A fitted model's guesses:

| crystal | functional | remark | ρ [g/cm^3] |
|---|---|---|---|
| a-B0.77Mg0.23O0.83N0.37 | ML-r2SCAN+rVV10 | a learned potential made the glass | 2.25 |
| Ni48Ga38B14 metallic glass (at.%) | ML-DFT-r2SCAN | a learned potential made the glass | 7.77 |
| W71La16Hf13 metallic glass (at.%) | ML-DFT-r2SCAN | a learned potential made the glass | 14.37 |
| a-Mo54Ge13Te33 (at.%) | ML-r2SCAN+rVV10 | a learned potential made the glass | 7.57 |
| a-In6Si13Se81 (at.%) | ML-r2SCAN+rVV10 | a learned potential made the glass | 4.08 |
| amorphous Ge56Sb21As5Hf18 | ML-r2SCAN+rVV10 | a learned potential made the glass | 7.31 |
| amorphous Co33In25Al23Sn19 oxide | ML-r2SCAN+rVV10 | a learned potential made the glass | 5.71 |
| a-(HfO2)0.618(Nb2O5)0.212(SiO2)0.17 | ML-r2SCAN+rVV10 | a learned potential made the glass | 6.41 |
| Ti53Zr33Cu14 metallic glass (at.%) | ML-DFT-r2SCAN | a learned potential made the glass | 5.79 |
| a-As10Se67S23 (at.%) | ML-r2SCAN+rVV10 | a learned potential made the glass | 3.74 |
| amorphous Mg41Fe38Al21 oxide | ML-r2SCAN+rVV10 | a learned potential made the glass | 3.83 |
| a-Zr31Te39Se30 (at.%) | ML-r2SCAN+rVV10 | a learned potential made the glass | 5.35 |
| a-(SiO2)0.559(HfO2)0.366(Li2O)0.075 | ML-r2SCAN+rVV10 | a learned potential made the glass | 4.69 |
| a-Sb39Se9S52 (at.%) | ML-r2SCAN+rVV10 | a learned potential made the glass | 4.23 |
| a-Hf0.57Al0.23Zr0.13La0.07O1.19N0.44 | ML-r2SCAN+rVV10 | a learned potential made the glass | 7.75 |
| Co84Hf13Ni3 metallic glass (at.%) | ML-DFT-r2SCAN | a learned potential made the glass | 10.22 |